Machine-learning estimates, not calculations

HfO2 in Pca21, B on Hf's site next to Mg on Hf's site / ML-HSE / binding energy (positive if they attract) (B_Hf(-2) + Mg_Hf(-2) → B_Hf–Mg_Hf(-4)): -0.26 eV